Formula & Space group & Theory & Heat of formation [eV per atom] \\
\hline
Au1 Ni1 P1 Pd1 & #99 & ML-r2SCAN & -0.3 \\
Tl2ReSbCl8O2 & C2/m & ML-r2SCAN+rVV10 & -1.2 \\